Approximate values: calculated results with some random noise added.

For diffusion of the Fe_Y-V_Y complex in rhombohedral YOF (q = -3, unpaired electrons: 5), approximate HSE gives the migration energy in the (0 0 1) plane as 3.1 eV.
Result for diffusion of the Zr_Ag-V_Ag complex in Ag, approximate r²SCAN level, vacancy formation energy (Evf): 0.52 eV.
For Crᵢ migration in AlN (q = +3, unpaired electrons: 3), approximate HSE gives the migration energy in the (0 0 1) plane as 2.5 eV.
The approximate r2SCAN+rVV10 with HSE06 band edges result for the hole barrier from YOI into CdBr₂ of a vertical CdBr₂/YOI heterostructure of monolayers (remark: this method failed a lab check: barrier for holes) is about 0.97 eV.
The approximate HSE06 + SOC result for the electron Schottky barrier shift ΔφBn of Al for Si in plane 1 (site 1, with 1 Ti and 4 Si as neighbours) at a contact of amorphous Ti0.50Si0.50 on Si, sample 23 is about 0.2 eV.
For diffusion of the Ti_Zn-V_Zn complex in ZnO (q = 0), approximate HSE gives the peak energy of the highest guest-atom jump as about 1.79 eV.
Our approximate HSE estimate of the transition level (6−/5−) above Ev for a strontium–tantalum defect pair (Sr_Hf–Ta_Hf) in ferroelectric orthorhombic HfO₂ (remark: some electrons of Sr_Hf–Ta_Hf(-5) may be the host's own; Sr_Hf–Ta_Hf(-5) may not be converged; some electrons of Sr_Hf–Ta_Hf(-6) may be the host's own; Sr_Hf–Ta_Hf(-6) may not be converged) is about 6.1 eV.
Approximate r²SCAN three-dimensional diffusion barrier (upper limit) for La migration by the interstitial mechanism in HfSiO4 (I41/amd, zircon-type, charge +3): about 3.13 eV.
Estimated E_seg relative to the bulk for In for Si in plane 3 (site 4, with 1 Ti and 4 Si as neighbours) at a contact of amorphous Ti0.50Si0.50 on Si, sample 9 (approximate HSE06 + SOC): -2.01 eV.
Q: What is the approximate HSE shift in band alignment of germanium with respect to Si₀.₂₅Ge₀.₇₅ for Pb substituting for Ge or Si at the interface of Ge grown on Si₀.₂₅Ge₀.₇₅(001) (sheet concentration of 1.59×10¹⁴ atoms/cm²) (remark: the alloy is an ordered stand-in)? A: 0.02 eV.
Going by approximate r²SCAN, the Em along [0 0 1] for Wᵢ migration in rutile GeO₂ (q = +3, unpaired electrons: 1) should be 2.43 eV.
With the approximate r2SCAN+rVV10 with HSE06 band edges functional, the electron barrier from SrZrO₃ into Bi₂Se₃ for cubic SrZrO₃(100) covered by Bi₂Se₃(0001) works out to -4.5 eV.
